Values estimated by a neural network for possibly hypothetical materials (not first-principles results).

the Al0.25Ga0.75As0.6875P0.3125–Al0.375Ga0.625As0.9375Sb0.0625 heterointerface, pseudomorphic on GaAs(001) was studied in ML-HSE06 + SOC (remark: this method failed a lab check), where its valence band lineup (Al0.25Ga0.75As0.6875P0.3125 measured from Al0.375Ga0.625As0.9375Sb0.0625) equals -0.16 eV.

Within ML-r2SCAN, BaSrMn2Pt2Au2 in Cmce is found to have a plasma energy of 2.45 eV.

A silver-site vacancy in LiTm4AgS7 in Amm2 was studied in ML-HSE06 (remark: further charges may be stable; 4f levels left out), where its transition level ε(0/-1) measured from the VBM equals 0.14 eV.

Na3Gd3HfSe8 in P21 was studied in ML-r²SCAN+rVV10, where its CBM effective mass equals 0.93 mₑ.

Within ML-r²SCAN+rVV10, Ge6H6O4 in P21/m is found to have a m_h* of 1.08 mₑ.

SnV2O4 (311) in Fd-3m was studied in ML-RPBE, where its adsorption energy of atomic hydrogen at the GGA-RPBE level equals -0.63 eV.

Within ML-r2SCAN, La3Mg2Cu2 in C2/m is found to have an enthalpy of formation of -0.11 eV atom⁻¹.

Within ML-r²SCAN with HSE06 band edges, a VNi2/Si (001) Schottky junction, with Pt segregation (remark: this method failed a lab check) is found to have an electron injection barrier of 0.69 eV.